Surrogate-model predictions for materials that may not exist (not first-principles results).

We ran ML-HSE06 on Y4GaGeN (space group Cmcm) and found that its estimated band gap is 0.00 eV.
When BaK4Si3O9 (space group Ama2, no. 40) is calculated with ML-GW (G0W0 from r2SCAN), the estimated band gap is 7.49 eV.
We ran ML-DD-r2SCANH on calcium monoaluminate (space group Cmcm, no. 63) and found that its estimated band gap is 8.34 eV.
We ran ML-HSE06 on Nb4Ti3BaO17 (space group Cmcm, no. 63) and found that its estimated band gap is 3.71 eV.
When CeSrN2 (space group P63/mmc, no. 194) is calculated with ML-HSE06, the estimated band gap is 2.18 eV.
When Bi2YbO4Br (space group P4/mmm, no. 123) is calculated with ML-HSE06, the estimated band gap is 3.08 eV.
We ran ML-HSE06 on TlAgO5Se (space group C2/c, no. 15) and found that its estimated band gap is 1.58 eV.
When SnInRhRu (space group Pmmm, no. 47) is calculated with ML-HSE06, the estimated band gap is 0.00 eV.
We ran ML-HSE06 on NaAgCaI4 (space group P2/m) and found that its estimated band gap is 3.97 eV.
When Sc3LiS4 (space group C2/m, no. 12) is calculated with ML-HSE06, the estimated band gap is 0.00 eV.
When Te2MgO5 (space group Pbca, no. 61) is calculated with ML-HSE06, the estimated band gap is 3.76 eV.
When MgAlGaO4 (space group Fd-3m) is calculated with ML-HSE06, the estimated band gap is 5.78 eV.